Estimated by a model fitted to DFT

{"compound": "wurtzite AlN", "space_group": "P63mc", "system": "Fe_Al substitutional defect and a vacant N site on neighbouring sites", "method": "surrogate HSE06", "remark": "shallow levels aren't counted", "E(+2/+1) − E_VBM [eV]": 1.16}
{"compound": "o-HfO2", "space_group": "Pca21", "system": "substitutional P on the O sublattice paired with an extra, interstitial O atom", "method": "surrogate HSE06", "remark": "shallow levels aren't counted", "transition level for +3/+1 relative to the VBM [eV]": 2.89}
{"compound": "C", "space_group": "Fd-3m", "system": "nearest-neighbor pair of Sc replacing a C atom and B substituting for C", "method": "ML-estimated HSE06", "remark": "shallow levels aren't counted", "thermodynamic 0/-1 level above the valence band [eV]": 2.62}
{"compound": "α-Al2O3", "system": "Ga at a site normally held by Al in the first coordination shell of I substituting for O", "method": "surrogate HSE06", "remark": "shallow levels aren't counted", "-1/-3 thermodynamic level (from VBM) [eV]": 8.03}
{"compound": "germanium", "system": "one S atom in place of a host Ge atom as a nearest neighbour of an extra Na atom between lattice sites", "method": "estimated HSE06", "binding energy of the complex formed via S_Ge(0) + Na_i(+1) → S_Ge–Na_i(+1) [eV]": 0.63}
{"compound": "zinc-blende SiGe", "system": "Cr interstitial beside a Ru_Ge substitution, an ordered alloy", "method": "ML-estimated HSE06", "remark": "shallow levels aren't counted", "transition level below conduction band (+2/+1) [eV]": 0.79}
{"compound": "MgO", "space_group": "Fm-3m", "system": "migration of interstitial titanium, rock-salt, charge +3", "method": "ML-r2SCAN", "migration energy [eV]": 1.82}
{"compound": "zinc-blende GaAs", "system": "Mo atom occupying a Ga site beside B in place of one Ga atom", "method": "surrogate HSE06", "remark": "shallow levels aren't counted", "CBM-referenced depth of ε(+2/+1) [eV]": 1.17}
{"compound": "4H-SiC", "system": "complex of substitutional vanadium on the silicon site and substitutional arsenic on the carbon site", "method": "ML-HSE06", "binding energy (positive if they attract) (As_C(+1) + vanadium_Si(+1) → As_C–vanadium_Si(+2)) [eV]": 0.31}
{"compound": "ZnO", "space_group": "P63mc", "system": "+1 state of As_Zn bound to a nearest-neighbour Zn vacancy, wurtzite", "method": "ML-r2SCAN", "migration barrier [eV]": 2.24}
{"compound": "TiO2", "system": "substitutional P on the O sublattice diffusing with a O vacancy, q = +1, anatase", "method": "surrogate r2SCAN", "energy barrier for diffusion (excluding formation) [eV]": 2.11}
{"compound": "InGaZnO4", "space_group": "P2/m", "system": "Zn-on-Ga substitution immediately neighbouring the La_Ga substitutional defect, an ordered alloy", "method": "surrogate HSE06", "binding energy of the pair in charge state 0 [eV]": 0.31}
{"compound": "BN", "system": "Br in interstitial configuration in charge state +3, hexagonal", "method": "surrogate HSE06", "activation energy for migration [eV]": 0.64}
{"compound": "2H-MoS2", "system": "F at a S site next to Si in place of one S atom", "method": "ML-HSE06", "binding energy (positive if they attract) (F_S(0) + Si_S(0) → F_S–Si_S(0)) [eV]": 0.56}
{"compound": "hexagonal La2O3", "system": "nearest-neighbor pair of substitutional Nb on the La sublattice and Hf replacing a La atom", "method": "ML-HSE06", "remark": "shallow levels aren't counted", "+3/+2 level relative to the VBM [eV]": 3.68}
{"compound": "monoclinic ZrO2", "system": "complex of arsenic at an oxygen site and fluorine on the oxygen site", "method": "surrogate HSE06", "Fermi-level-dependent binding energy at the conduction band's bottom [eV]": 0.39}
{"compound": "α-quartz SiO2", "system": "Hf substituting for Si immediately neighbouring Y on the Si sublattice", "method": "ML-HSE06", "binding energy (positive if they attract) (between neutral defects) [eV]": 0.43}
{"compound": "wurtzite GaN", "system": "complex of the O interstitial and the Lu_Ga substitutional defect at nearest-neighbour separation", "method": "surrogate HSE06", "equilibrium binding energy at the conduction band's bottom [eV]": 0.87}
{"compound": "silicon", "system": "interstitial Mn atom in the first coordination shell of substitutional S on the Si site", "method": "ML-estimated HSE06", "remark": "shallow levels aren't counted", "transition level below conduction band (+2/+1) [eV]": 1.02}
{"compound": "zinc-blende InP", "space_group": "F-43m", "system": "O_P-Zr_In pair", "method": "surrogate HSE06", "pair binding energy at total charge +2 [eV]": -0.09}
{"compound": "bixbyite In2O3", "system": "Mn in place of one In atom beside a Cu_In substitution", "method": "surrogate HSE06", "remark": "shallow levels aren't counted", "transition level above valence band (+1/0) [eV]": 0.99}
{"compound": "HfZrO4", "space_group": "Pc", "system": "phosphorus atom occupying an oxygen site beside a gallium atom occupying a zirconium site, an ordered alloy", "method": "ML-estimated HSE06", "remark": "shallow levels aren't counted", "thermodynamic +6/+4 level above the valence band [eV]": 1.33}
{"compound": "Si2N2O", "space_group": "Cmc21", "system": "Y on Si's site next to interstitial Ni", "method": "ML-HSE06", "neutral binding energy [eV]": 2.61}
{"compound": "cubic Sc2O3", "space_group": "Ia-3", "system": "Si on the Sc sublattice and one Ge atom in place of a host Sc atom side by side", "method": "ML-estimated HSE06", "complex binding energy for total charge -2 [eV]": 0.5}
{"compound": "rutile SnO2", "system": "La replacing a Sn atom next to Li on the Sn site", "method": "surrogate HSE06", "E_B (neutral) [eV]": 2.24}
{"compound": "zinc-blende CdTe", "system": "complex of substitutional Re on the Cd sublattice and Sr replacing a Cd atom", "method": "surrogate HSE06", "charge-conserving binding energy for Re_Cd(+1) + Sr_Cd(0) → Re_Cd–Sr_Cd(+1) [eV]": 0.13}